Estimates for ideal, clean interfaces

hexagonal Tc(101̄0) on a B35 CoSn(0001) substrate by ML-r2SCAN+rVV10 => work of separation 5 J/m²